{"formula": "amorphous Ga2O3-ZnO (molar ratio 35.1:64.9)", "xc": "ML-r2SCAN+rVV10", "remark": "a learned potential made the glass", "ΔE_form [eV atom⁻¹]": -1.81}
{"formula": "spinel AgInCr4S8", "xc": "ML-HSE06 hybrid DFT", "optical dielectric constant": 7.88}